These calculated values have been blurred a little, so none is exact.

Based on approximate r2SCAN+rVV10 with HSE06 band edges, the valence offset (film less substrate) for a sodium telluride (110)/KPrS₂ (10-14) junction (remark: 4f levels left out) is estimated at 1.3 eV.
The migration barrier (in all three dimensions) for diffusion of interstitial S in zincblende boron nitride (q=+2, unpaired electrons: 2) (remark: If the spin changes on the way, to 0 unpaired electrons, the barrier in r2SCAN could be as low as 4.10 eV; If the spin changes on the way, to 0 unpaired electrons, the barrier in HSE06 could be as low as 4.08 eV), according to approximate HSE06, is about 5.14 eV.
The approximate r2SCAN result for the metastable transition level above valence band (0/-1) of the V_O–Hᵢ pair in C-type yttrium(III) oxide (remark: the atom fills the vacancy) is about 4.7 eV.
For the electron barrier from the first layer into the second of an InₓAl₁₋ₓN (x = 0.0625)/gallium nitride heterostructure grown on AlN(0001), approximate HSE06+SOC yields about -0.8 eV.
With approximate r2SCAN, the free energy of segregation to grain boundaries for the Ni impurity in Ir at T = 850 K is about -0.12 eV.
For the electron barrier of a 4H-SiC channel with an a-Zr₀.₆Y₀.₄O₁.₈ dielectric (remark: a learned potential made the glass; this method failed a lab check: barrier for electrons), approximate r2SCAN with hybrid band edges yields about 0.17 eV.
In approximate HSE06+SOC, the segregation energy from the bulk associated with an amorphous Ni₀.₅₀Si₀.₅₀ contact on Si (sample 3) with As in place of the Si atom at site 1 in the film (adjacent to 1 Ni and 3 Si) is -0.7 eV.
In the case of the C dopant occupying Si site 1 in layer 3 of an amorphous Ti₀.₆₂(Si,Ge)0.38 contact to Si₀.₅Ge₀.₅ (2 Ge and 2 Si nearest neighbors, sample 1), the segregation energy from the bulk from approximate HSE06+SOC is -0.1 eV.
Next is a bilayer with arsenene on top of MoSi₂N₄ (remark: this method failed a lab check: barrier for holes), where approximate r2SCAN+rVV10 with HSE06 band edges puts the hole barrier from the lower sheet into the upper at -0.1 eV.
In the approximate HSE06 description of Mg on Al's site next to a vacancy of Al in α-Al2O3 (R-3c) (remark: Mg_Al–v_Al(0) can rearrange into a lower defect; Mg_Al–v_Al can rearrange into a lower defect; v_Al can rearrange into a lower defect), the binding energy (positive if they attract) (between neutral defects) is about 0.88 eV.
The electron barrier for the lanthanum indate (010)/CuPd (110) interface, according to approximate r2SCAN+rVV10 with HSE06 band edges, is about 2.73 eV.
The approximate PBE0 result for the transition level above valence band (+3/+1) of the C_O–Liᵢ pair in low quartz (silicon dioxide) (remark: the host may rearrange around C_O–Li_i(+3); C_O–Li_i(+3) may not be converged; C_O–Li_i(+1) is lower with its parts further apart) is about 1.70 eV.
Entry for the F_O–V_O pair in hafnium dioxide (Pca2₁): approximate HSE06 transition level above valence band (0/-1) = 5.7 eV.
Going by approximate HSE06, the migration barrier (along [1 1 -1]) for diffusion of interstitial N in garnet Y₃Al₅O₁₂ (q=-1) should be 1.07 eV.
